Estimates, from a fitted model

For each compound: ML-estimated static dielectric constant ε_s; ML-estimated formation enthalpy [eV/atom]; ML-estimated band gap [electron-volts]; ML-estimated Debye temperature Θ_D [K]; ML-estimated high-frequency dielectric constant
Tm5S7 = 14.3 -2.3 2.81 273 5.9
LiSrNbO4 = 17.3 -3.0 4.45 436 3.84
trigonal Sr5Ta2.09Nb1.91O15 (#164) = 36.5 -3.3 4.02 398 4.23
SrBi2PdO5 = 26.4 -1.6 1.45 262 5.9
Ca3MgNb2O9 = 26.6 -3.2 3.99 559 4.19
Cs3Al2Cd3F15 = 7.3 -3.1 6.90 276 2.12
Na1.58Li0.42MoO4 = 6.2 -2.2 4.48 396 2.92
Sm0.96Eu0.04VO4 = 11.5 -3.2 3.69 403 3.95
Sr2GdNbO6 = 31.6 -3.4 3.98 427 4.39
Ba3CuTa2O9 = 26.9 -3.0 2.76 366 4.58
Ba2Sr3P4O15 = 11.2 -3.2 7.41 414 2.87
Ba3Co2O6 = 15.2 -2.3 1.04 303 4.68
Rb3La2Br9 = 7.7 -2.2 5.14 144 3.09
Si0.25Ge0.75O2 = 6.5 -2.3 5.74 429 2.80
LiMg0.8Zn0.2PO4 = 7.3 -2.8 7.58 660 2.59
LiCaVO4 = 9.1 -2.8 3.58 484 3.41